formula, space group, method, remark, maximum zone-center phonon frequency (no LO-TO splitting) [cm⁻¹]
Na2Dy2B2TeO10, P2_1/c, ML-PBE0, without LO-TO splitting, 1432
Cs3K(SeO3)2, P-3m1, ML-r2SCAN, without LO-TO splitting, 814
Na5TcS6, C2/m, ML-r2SCAN, without LO-TO splitting, 360
Sr6Zn2Cu3Sb2S6F18, P-4m2, ML-r2SCAN, without LO-TO splitting, 527
Cs3Ba2WReSiO12, P-1, ML-r2SCAN0, without LO-TO splitting, 1053
thio-LISICON Li4GeS4, -, ML-r2SCAN+rVV10, without LO-TO splitting, 472
LaNi3O6, C2/m, ML-r2SCAN+U, without LO-TO splitting, 645
In2GeTe, P-4m2, ML-HSEsol, without LO-TO splitting, 228